{"compound": "hexagonal PdMgTe", "space_group": "P6_3/mmc", "method": "ML-DFT (r2SCAN)", "stiffness coefficient c33 [GPa]": 89}